Estimates for ideal, clean interfaces

At the ML-r2SCAN+rVV10 level, cubic ZnS(100) covered by triclinic HfZrO₄(001) [baddeleyite (001)] shows a work of separation of 1.55 J/m².

According to ML-r2SCAN+rVV10, cubic TmAu(110) covered by orthorhombic Cu₃Sn(100) has a work of separation of 2.4 J/m².

At the ML-r2SCAN+rVV10 level, cubic AuZn(111) covered by cubic NiAl(110) shows a work of separation of 2.58 J/m².

According to ML-r2SCAN+rVV10, Ag(111)/WSi-terminated W₅Si₃(110) (remark: this method has passed no lab check, and failed one on pairs that react) has a work of separation of 2.81 J/m².

At the ML-r2SCAN+rVV10 level, cubic Pd₁₆S₇(110) covered by tetragonal Ti₃Ge(110) shows a work of separation of 3.82 J/m².

According to ML-r2SCAN+rVV10, Pm-3m TaIr3(100) on I4/mmm VNi3(001) has a work of separation of 5.8 J/m².

At the ML-r2SCAN+rVV10 level, trigonal Pd₃P₂S₈(0001) covered by orthorhombic Pt₂Ge₃(100) (remark: this method failed a lab check: work of separation) shows a work of separation of 0.73 J/m².

According to ML-r2SCAN+rVV10, Pb(001)/SnO₂(100) (remark: this method failed a lab check: a work of adhesion's change between two substrates) has a work of separation of 0.69 J/m².